At the ML-r²SCAN level, KSc2Al3Mo2O14 (P-1) (at 300 K) shows a phonon thermal conductivity of the isotopically pure crystal of 2.72 W/m-K.
At the ML-r2SCAN with HSE06 band edges level, MgAu on 3C-SiC(110) (remark: this method failed a lab check) shows a Schottky barrier Φn of 0.74 eV.
According to ML-r²SCAN, glassy Si0.56Sc0.44OxNy (N/(N+O) = 0.35) (remark: a learned potential made the glass) has a ΔEf of -2.53 eV/atom.
According to ML-r2SCAN+rVV10 with HSE06 band edges, LaP(100) with a NdTe(100) overlayer (remark: this method failed a lab check; 4f levels left out) has a Schottky barrier Φn of -0.53 eV.
According to ML-r2SCAN+rVV10 with HSE06 band edges, In4Sn3O12(001) with a LuIr2(100) overlayer (remark: this method failed a lab check) has a Schottky barrier Φn of -0.52 eV.
At the ML-r2SCAN+U level, Cr2Mg2O7 (P21/m) shows a modulus of rigidity of 45.9 GPa.
According to ML-RPBE, the (110) surface of Y3CO (Cmmm) has a H adsorption energy (RPBE) of -1.02 eV.
According to ML-r2SCAN with HSE06's shift, amorphous Al83Ge17 oxide (remark: a learned potential made the glass; this method failed a lab check) has an estimated optical band gap (Tauc) of 4.87 eV.
At the ML-r2SCAN+rVV10 level, Cs2TlBO4 (I-4) shows a bulk modulus B of 56 GPa.
At the ML-r2SCAN+rVV10 level, the orthorhombic tellurium hexafluoride (230) surface shows a surface energy γ of 0.12 J/m2.
According to an ML model of a dielectric-dependent hybrid + SOC, the junction between NaSbO3 and LaIn0.25Al0.75O3, pseudomorphic on AgTa0.25Sb0.75O3(001) (remark: this method failed a lab check) has an electron barrier from the first layer into the second layer of 3.57 eV.
At the ML-r2SCAN+rVV10 level, a stack of two As2S3 monolayers (remark: this method failed a lab check) shows a separation work of 0.261 J/m2.
At the ML-r²SCAN level, ZrNaO3 (P3m1) (absolute temperature 300 K) shows a phonon thermal conductivity of the isotopically pure crystal of 3.3 W/m-K.
According to ML-r2SCAN+rVV10, InSb3 (Im-3m) has a formation energy per atom of 0.09 eV/atom.
At the ML-HSE06 level, the SnSi2O6 (110) surface (C2/c) (from the bulk band edges) shows an ionization potential of 8.47 eV.
At the ML model of the study of a defect (r2SCAN+rVV10, against HSE06's band edges) level, the P interstitial in aluminum monosulfide (R3m) (remark: further charges may be stable) shows an E_form (mid-gap Fermi level, growth conditions favoring the defect) of 2.41 eV.
According to ML-HSE06 + SOC, the junction between Al0.625In0.375P and GaP0.625As0.375, pseudomorphic on GaP(001) (remark: this method failed a lab check) has an electron barrier from the first layer into the second layer of 0.46 eV.
According to ML-r²SCAN, Ti15Ga2SnO4 (Cmcm) has an estimated bandgap of 0.00 eV.
According to ML-r²SCAN, amorphous Si46Al31Tl16Ti7 oxide (remark: a learned potential made the glass) has a ΔEf of -2.85 eV/atom.
According to ML-HSE06, ordered Ga0.875Al0.125BF4 (I-42m) has an estimated bandgap of 4.20 eV.
At the ML-r²SCAN level, Ir2NiSr2 (Immm) shows a modulus of rigidity of 39.1 GPa.
At the ML-r²SCAN level, Mg5La10Ge9 (Cmm2) (remark: without LO-TO splitting) shows a top zone-centre optical mode of 259 cm^-1.
At the ML-r2SCAN+rVV10 level, Fr2AgSbI6 (Fm-3m) shows a CBM effective mass of 0.208 m_e.
According to ML-r²SCAN, amorphous In64Si21Zr15 oxide (remark: a learned potential made the glass) has a DC dielectric constant of 14.4.
According to ML-r2SCAN+rVV10, amorphous In70Ga17Zn7Mg6 oxide (remark: a learned potential made the glass) has a tensile modulus of 110 GPa.
At the ML-r²SCAN level, In2Ni9Zr (R-3m) shows a modulus of rigidity of 74 GPa.
At the ML-r²SCAN level, a neutral C vacancy defect in Ta3HfC4 (Cmmm) (C-rich limit) shows a formation enthalpy of 0.63 eV.
At the ML-r²SCAN level, amorphous Zr56Mg26Ti18 (remark: a learned potential made the glass; the modulus is about 15% above a fully relaxed glass's) shows a tensile modulus of 64 GPa.
At the ML-r2SCAN+rVV10 level, the Pt2NbZr (100) surface (P4/mmm) shows an E_vac − EF of 4.44 eV.
According to ML-r2SCAN+rVV10, Mg(0001) on ZnTiO3(0001) (ilmenite structure) (remark: this method failed a lab check) has a work of interfacial separation per unit area of 1.47 J/m2.
At the ML-HSE06 level, CaAu2(SO4)4 (C2/m) shows an estimated bandgap of 3.56 eV.
According to ML-r²SCAN, Y10Ga2Re3Si5Ir8 (Ima2) has a Drude plasma energy ħΩ_p of 1.87 eV.